compound; functional; remark; result
Sr0.5Pb0.5Sn0.5Ti0.5O3–YScO3 heterointerface on KTaO3(001); an ML model of a dielectric-dependent hybrid + SOC; this method failed a lab check; valence-band offset (Sr0.5Pb0.5Sn0.5Ti0.5O3 minus YScO3) 0.7 eV
β-AlxIn1−xGaO3 (x = 0.5)–β-Al1.25In0.5Ga0.25O3 heterointerface on β-Ga2O3(010); an ML model of a dielectric-dependent hybrid + SOC; this method failed a lab check; valence-band offset (β-Al0.5In0.5GaO3 minus β-Al1.25In0.5Ga0.25O3) 0.4 eV
β-Al0.75Ga1.25O3/β-Al0.5In0.25Ga1.25O3 on β-Al0.5Ga1.5O3(−201); an ML model of a dielectric-dependent hybrid + SOC; this method failed a lab check; valence-band offset (β-Al0.75Ga1.25O3 minus β-Al0.5In0.25Ga1.25O3) -0.3 eV
PbTiO3/K0.5Na0.5SbO3 on SrZr0.25Ti0.75O3(001); an ML model of a dielectric-dependent hybrid + SOC; this method failed a lab check; valence-band offset (PbTiO3 minus K0.5Na0.5SbO3) 1.7 eV
AgNbO3–BaxPb1−xTiO3 (x = 0.5) heterointerface on NaTa0.5Sb0.5O3(001); an ML model of a dielectric-dependent hybrid + SOC; this method failed a lab check; valence-band offset (AgNbO3 minus Ba0.5Pb0.5TiO3) -0.2 eV
BiScO3–Ba0.5Pb0.5Hf0.25Ti0.75O3 heterointerface on K0.5Na0.5TaO3(001); an ML model of a dielectric-dependent hybrid + SOC; this method failed a lab check; valence-band offset (BiScO3 minus Ba0.5Pb0.5Hf0.25Ti0.75O3) 0.2 eV
β-Al0.25In0.5Ga1.25O3/β-Ga2O3 on β-Al0.5In0.25Ga1.25O3(001); an ML model of a dielectric-dependent hybrid + SOC; this method failed a lab check; valence-band offset (β-Al0.25In0.5Ga1.25O3 minus β-Ga2O3) 0.2 eV
YxBi1−xScO3 (x = 0.5)–KNbO3 heterointerface on Sr0.5Ca0.5Zr0.5Ti0.5O3(001); an ML model of a dielectric-dependent hybrid + SOC; this method failed a lab check; valence-band offset (Y0.5Bi0.5ScO3 minus KNbO3) 0.8 eV
LaInO3–PbSnO3 heterointerface on NdScO3(001); an ML model of a dielectric-dependent hybrid + SOC; this method failed a lab check; valence-band offset (LaInO3 minus PbSnO3) -0.3 eV
β-AlIn0.25Ga0.75O3/β-Al1.25In0.5Ga0.25O3 on β-In0.5Ga1.5O3(010); an ML model of a dielectric-dependent hybrid + SOC; this method failed a lab check; valence-band offset (β-AlIn0.25Ga0.75O3 minus β-Al1.25In0.5Ga0.25O3) 0.1 eV
PbHfxTi1−xO3 (x = 0.75)–PbZrxSn1−xO3 (x = 0.5) heterointerface on KTaO3(001); an ML model of a dielectric-dependent hybrid + SOC; this method failed a lab check; valence-band offset (PbHf0.75Ti0.25O3 minus PbZr0.5Sn0.5O3) 0.3 eV
AgNbO3–SrxPb1−xSnO3 (x = 0.5) heterointerface on BaZr0.5Sn0.5O3(001); an ML model of a dielectric-dependent hybrid + SOC; this method failed a lab check; valence-band offset (AgNbO3 minus Sr0.5Pb0.5SnO3) 0.3 eV
Y0.5Bi0.5Al0.5Lu0.5O3–NaSbO3 heterointerface on SrTiO3(001); an ML model of a dielectric-dependent hybrid + SOC; this method failed a lab check; valence-band offset (Y0.5Bi0.5Al0.5Lu0.5O3 minus NaSbO3) 1.9 eV
β-Al0.25In0.25Ga1.5O3–β-AlInxGa1−xO3 (x = 0.25) heterointerface on β-Al0.75Ga1.25O3(010); an ML model of a dielectric-dependent hybrid + SOC; this method failed a lab check; valence-band offset (β-Al0.25In0.25Ga1.5O3 minus β-AlIn0.25Ga0.75O3) 0.1 eV
YLuO3–KNbO3 heterointerface on KNbO3(001); an ML model of a dielectric-dependent hybrid + SOC; this method failed a lab check; valence-band offset (YLuO3 minus KNbO3) 0.2 eV
β-(AlxGa1−x)2O3 (x = 0.125)–β-Al1.25In0.25Ga0.5O3 heterointerface on β-Ga2O3(−201); an ML model of a dielectric-dependent hybrid + SOC; this method failed a lab check; valence-band offset (β-Al0.25Ga1.75O3 minus β-Al1.25In0.25Ga0.5O3) 0.1 eV